Estimates for ideal, clean interfaces

| Compound | Theory | Remark | Work of separation [J m⁻²] |
|---|---|---|---|
| Pd$_{2}$Si(10$\bar{1}$0)/SrMg$_{2}$Bi$_{2}$(10$\bar{1}$1) | ML-estimated r2SCAN+rVV10 | this method failed a lab check: work of separation | 1.4 |
| Tl(0001) bonded to Si-ended Mo$_{5}$Si$_{3}$(110) | ML-estimated r2SCAN+rVV10 | this method has passed no lab check, and failed one on pairs that react | 1.2 |
| ThRh$_{3}$(111)/tetragonal BaTiO$_{3}$(110) | ML-estimated r2SCAN+rVV10 | this method failed a lab check: work of separation | 1.51 |
| YIr$_{2}$(100)/Au(100) | ML-estimated r2SCAN+rVV10 | - | 3.39 |
| TiTc(110)/InTe(100) | ML-estimated r2SCAN+rVV10 | - | 2.23 |
| Ba$_{3}$V$_{2}$O$_{8}$(0001)/Ba$_{5}$Nb$_{4}$O$_{15}$(0001) | ML-estimated r2SCAN+rVV10 | - | 1.54 |
| La(001) bonded to Re-ended ReB$_{2}$(0001) | ML-estimated r2SCAN+rVV10 | this method has passed no lab check, and failed one on pairs that react | 2.94 |
| NaI(100)/GaSb(110) | ML-estimated r2SCAN+rVV10 | - | 0.18 |
| Sr$_{2}$Nb$_{5}$O$_{9}$(001)/Y$_{5}$Si$_{3}$(10$\bar{1}$0) | ML-estimated r2SCAN+rVV10 | - | 2.24 |
| Ir$_{3}$Si(101)/Ba$_{2}$PCl(0001) | ML-estimated r2SCAN+rVV10 | this method failed a lab check: work of separation | 0.82 |
| I4/m Nb5Se4(110) on P-3m1 TiS2(0001) | ML-estimated r2SCAN+rVV10 | this method failed a lab check: work of separation | 0.77 |
| SrSe(100)/K$_{2}$S(111) | ML-estimated r2SCAN+rVV10 | - | 0.34 |